Surrogate-model predictions

ML-predicted r2SCAN+rVV10 run on La₄Ti₃O₁₂ (01-12) covered by Pt (111) (remark: this method failed a lab check: work of separation) finished: work of separation (WoS) = 1.28 J/m^2
ML-predicted r2SCAN+rVV10 run on C2/m Sr2Ru3O10(10-1) on C2/m Al2O3(100) (remark: this method failed a lab check: work of separation) finished: work of separation (WoS) = 0.89 J/m^2